ML-r²SCAN gives Ti7Al6 in R-3m an interband contribution to ε<sub>2</sub> at 1.25 eV of 37.
ML-r²SCAN predicts that YZrPt in P-62m has an interband contribution to ε<sub>2</sub> at 1.25 eV of 22.
ML-r²SCAN gives orthorhombic Au<sub>2</sub>Si<sub>2</sub>Bi in Pmm2 an interband contribution to ε<sub>2</sub> at 1.25 eV of 28.
ML-r²SCAN predicts that orthorhombic Ca<sub>3</sub>MoN<sub>3</sub> in Cmcm has an interband contribution to ε<sub>2</sub> at 1.25 eV of 4.1.
ML-r²SCAN gives monoclinic Ba<sub>8</sub>Pt<sub>2</sub>Ag<sub>3</sub> in C2/m an interband contribution to ε<sub>2</sub> at 1.25 eV of 19.
ML-r²SCAN gives tetragonal La<sub>6</sub>Hf<sub>2</sub>Be<sub>2</sub>Ge<sub>9</sub>Ir<sub>12</sub>Pd<sub>3</sub> in P4mm an interband contribution to ε<sub>2</sub> at 1.25 eV of 23.
ML-r²SCAN predicts that tetragonal Zn<sub>6</sub>CaSi in I4/mmm has an interband contribution to ε<sub>2</sub> at 1.25 eV of 35.
ML-r²SCAN gives trigonal InCoPdRh<sub>3</sub> in P31m an interband contribution to ε<sub>2</sub> at 1.25 eV of 43.
ML-r²SCAN gives Sc27Ga11Co16Cu3 in P-6m2 an interband contribution to ε<sub>2</sub> at 1.25 eV of 30.
ML-r²SCAN gives monoclinic Sr<sub>2</sub>Cu<sub>2</sub>Ge in C2/c an interband contribution to ε<sub>2</sub> at 1.25 eV of 30.
ML-r²SCAN predicts that La8Sc2Ag5Pt7 in P63/mmc has an interband contribution to ε<sub>2</sub> at 1.25 eV of 31.
ML-r²SCAN gives orthorhombic Sr<sub>2</sub>Pd<sub>3</sub>V<sub>5</sub> in Ibam an interband contribution to ε<sub>2</sub> at 1.25 eV of 28.
ML-r²SCAN gives Ca2Ta30Sn3Mo5 in R-3m an interband contribution to ε<sub>2</sub> at 1.25 eV of 37.
ML-r²SCAN gives tetragonal Y<sub>2</sub>IrAs<sub>16</sub> in P4/nbm an interband contribution to ε<sub>2</sub> at 1.25 eV of 27.
ML-r²SCAN predicts that rhombohedral Au<sub>2</sub>Ge<sub>7</sub> in R-3m has an interband contribution to ε<sub>2</sub> at 1.25 eV of 31.
ML-r²SCAN predicts that tetragonal LiTiGa<sub>6</sub> in P4/mmm has an interband contribution to ε<sub>2</sub> at 1.25 eV of 45.
ML-r²SCAN gives orthorhombic Hf<sub>3</sub>CrIr<sub>24</sub>Pt<sub>4</sub> in Amm2 an interband contribution to ε<sub>2</sub> at 1.25 eV of 52.
ML-r²SCAN gives monoclinic Y<sub>2</sub>GaAl<sub>2</sub> in C2/m an interband contribution to ε<sub>2</sub> at 1.25 eV of 24.
ML-r²SCAN predicts that tetragonal YZnGa<sub>2</sub> in P4/mmm has an interband contribution to ε<sub>2</sub> at 1.25 eV of 30.
ML-r²SCAN gives monoclinic Au<sub>2</sub>Ru<sub>3</sub>Ga<sub>2</sub> in C2/m an interband contribution to ε<sub>2</sub> at 1.25 eV of 40.
ML-r²SCAN gives trigonal MgAu<sub>2</sub>Zn<sub>2</sub>Ga<sub>2</sub> in P-31m an interband contribution to ε<sub>2</sub> at 1.25 eV of 24.
ML-r²SCAN gives orthorhombic PaTi<sub>3</sub>Co<sub>3</sub>N<sub>7</sub> in Pnnm an interband contribution to ε<sub>2</sub> at 1.25 eV of 19.
ML-r²SCAN predicts that tetragonal BaAgPt<sub>2</sub>In in I-4m2 has an interband contribution to ε<sub>2</sub> at 1.25 eV of 18.
ML-r²SCAN predicts that Ti15In9GeB7 in P-6m2 has an interband contribution to ε<sub>2</sub> at 1.25 eV of 26.